Surrogate-model predictions

compound  theory  work of interfacial separation [J/m^2]
hexagonal Tm(101̄0) on a face-centered cubic Al(111) substrate  estimated r2SCAN+rVV10  2.5